Machine-learning estimates, not calculations

crystal & method & remark & work of separation [J m-2] \\
\hline
vanadium(110) bonded to fluorite-type calcium fluoride (110) & ML-estimated r2SCAN+rVV10 & this method failed a lab check: a work of adhesion's change between two substrates & 0.7 \\